Surrogate-model predictions for materials that may not exist:

Crystal	Symmetry	Case	Functional	Remark	Result
trigonal RbK₂Bi₂Cl₉	P321, no. 150	-	ML-HSE06	-	estimated band gap E_g 4.00 eV
rhombohedral GaF₃	R3̄c, no. 167	300 K	ML-r2SCAN+U	-	lattice thermal conductivity κ_pure of isotopically pure material 12.4 W/mK
Al(001) on Nb2O5(111) (B-type pentoxide structure)	-	-	ML-r2SCAN+rVV10	this method failed a lab check	ideal work of separation 1.13 J/m^2
SrHfO3/CaSnO3 on BaHf0.25Ti0.75O3(001)	-	-	an ML model of a dielectric-dependent hybrid+SOC	this method failed a lab check	valence band discontinuity ΔE_v (positive if higher in SrHfO₃) 0.23 eV
AlN(0001̄)/Be₄B interface	-	-	ML-r2SCAN with HSE06 band edges	this method failed a lab check	electron injection barrier 1.92 eV
amorphous copper-zinc-yttrium-cobalt (49 at.% Cu, 22 at.% Zn, 17 at.% Y and 12 at.% Co)	-	-	ML-r2SCAN	a learned potential made the glass; the modulus is about 15% above a fully relaxed glass's	modulus of elasticity 74 GPa
ZnV2Cl6	C2/m	Zn migration by the vacancy mechanism, charge: 2, path: the easiest	ML-HSE06 on a learned potential's paths	-	diffusion barrier 0.90 eV
hexagonal LaMgCu₂(202̄3) surface	P6₃/mmc, no. 194	-	ML-r2SCAN	-	vacuum work function 3.19 eV
Cmcm YGe(001) on P63mc InN(10-10)	-	-	ML-r2SCAN+rVV10 with HSE06 band edges	this method failed a lab check	electron injection barrier -0.82 eV
cubic UZr₂C₄(331) surface	Fd3̄m, no. 227	-	ML-r2SCAN	-	surface formation energy 2.20 J/m^2
TaTiN2	Pmmn	(001) surface	ML-r2SCAN	-	vacuum work function 2.97 eV
monoclinic Zn₃Sc₂Sn₂SiN₈(010) surface	Pc, no. 7	-	ML-r2SCAN	-	IP 4.78 eV
Gd11O15N	P1	Gd vacancy	ML-r2SCAN with HSE06 band edges	further charges may be stable	(+/0) thermodynamic transition level above the valence band edge 0.75 eV
Ru(0001) on SiO2(100) (rutile structure)	-	-	ML-r2SCAN+rVV10	this method failed a lab check	ideal work of separation 0.52 J/m^2
triclinic C₃₀H₃₄N₂S₂	P1, no. 1	-	ML-r2SCAN+rVV10	-	m_h 8.3 m0
rhombohedral Ga₂S₃	R3̄m, no. 166	-	ML-r2SCANh	without LO-TO splitting	highest phonon wavenumber at q = 0 (without LO–TO splitting) 361 1/cm
Al2In3As3P2	Ima2	-	ML-r2SCAN	-	direction-averaged coefficient of linear thermal expansion (CLTE) at 300 K 5.1 ×10⁻⁶ K⁻¹
orthorhombic HfTiSi₄(BH₄)₈F₁₆	C222, no. 21	-	ML-HSE06	-	estimated band gap E_g 5.27 eV
Co5AgGe4S14	Pbca	Ag vacancy	ML-r2SCAN+rVV10 with HSE06 band edges	further charges may be stable	(0/-) thermodynamic transition level above the valence band edge 0.21 eV
Ag(111)/BeO(112̄0)	-	-	ML-r2SCAN+rVV10 with HSE06 band edges	-	electron injection barrier 4.98 eV
Y2Bi12PtRuO24	P1	-	ML-r2SCAN	-	E_form -1.50 eV atom⁻¹
hexagonal La₂Si₂Ir₄Au	P6/mmm, no. 191	-	ML-r2SCAN+rVV10	-	elastic shear modulus 77 GPa
monoclinic TaZn	Cm, no. 8	-	ML-r2SCAN	-	E_form -0.06 eV atom⁻¹
In₀.₂₅Ga₀.₇₅As/In₀.₂₅Al₀.₇₅As interface, pseudomorphic on InP(110)	-	-	ML-HSE06+SOC	this method failed a lab check	valence band discontinuity ΔE_v (positive if higher in In₀.₂₅Ga₀.₇₅As) 0.39 eV